# Output of a DFT surrogate for possibly hypothetical materials (not simulated directly)

When KCoMn2O6 (P-31m) is calculated with ML-r²SCAN+U, the bulk modulus of elasticity is 59 GPa.

We ran ML-r²SCAN on MnY2Ca4Sn4 (Immm) and found that its bulk modulus of elasticity is 47 GPa.

When ScMn2AlNi12 (P4/mmm) is calculated with ML-r²SCAN, the bulk modulus of elasticity is 183 GPa.

When Zr3Cu2 (I4/mmm) is calculated with ML-r²SCAN, the bulk modulus of elasticity is 115 GPa.

When HfZrNbPd (P4mm) is calculated with ML-r²SCAN, the bulk modulus of elasticity is 141 GPa.

When Ba2Ca2Zn2AgPd (R-3m) is calculated with ML-r²SCAN, the bulk modulus of elasticity is 24 GPa.

We ran ML-r²SCAN+rVV10 on Pb4La2O7 (P-1) and found that its bulk modulus of elasticity is 31 GPa.

We ran ML-r²SCAN on La2In3Ga4Si (Cm) and found that its bulk modulus of elasticity is 62 GPa.

When Ti8Sn3S5 (R-3m) is calculated with ML-r²SCAN, the bulk modulus of elasticity is 108 GPa.

When Sr3Ti2NbO9 (P-3m1) is calculated with ML-r²SCAN+U, the bulk modulus of elasticity is 187 GPa.

We ran ML-r²SCAN on YCoPt3 (Pnma) and found that its bulk modulus of elasticity is 174 GPa.

We ran ML-r²SCAN on LaCu6Bi2As4Ru (Cmce) and found that its bulk modulus of elasticity is 92 GPa.

When neodymium aluminate (Pm-3m) is calculated with ML-r²SCAN, the bulk modulus of elasticity is 222 GPa.

We ran ML-r²SCAN on Ni7Te (I4/m) and found that its bulk modulus of elasticity is 176 GPa.

We ran ML-r²SCAN on SrLaSc4Al5Au5 (Cmm2) and found that its bulk modulus of elasticity is 89 GPa.

We ran ML-r²SCAN+rVV10 on lanthanum sesquitelluride (R-3) and found that its bulk modulus of elasticity is 34 GPa.

When α-rubidium oxalate is calculated with ML-r²SCAN, the bulk modulus of elasticity is 24 GPa.

We ran ML-r²SCAN on Ba6RhAg2Au (Cm) and found that its bulk modulus of elasticity is 17 GPa.

We ran ML-r²SCAN on Sc2CuRu5B2 (P4/mbm) and found that its bulk modulus of elasticity is 225 GPa.

When MgAg4Al3 (P4/mmm) is calculated with ML-r²SCAN, the bulk modulus of elasticity is 95 GPa.

When Nb2Ru3Al (Cmmm) is calculated with ML-r²SCAN, the bulk modulus of elasticity is 243 GPa.

We ran ML-r²SCAN on BaMg2As2 (I4/mmm) and found that its bulk modulus of elasticity is 45 GPa.

When V6MnGa (R-3m) is calculated with ML-r²SCAN, the bulk modulus of elasticity is 140 GPa.

We ran ML-r²SCAN on Y2MgP4Ge3 (P-4m2) and found that its bulk modulus of elasticity is 73 GPa.